an ML model of a learned potential gives non-crystalline Ge-Se-Ga-S-Si (32 at.% Se, 13 at.% Ga, 12 at.% S and 7 at.% Si, balance Ge) a mass density (ρ) of 4.3 g/cc.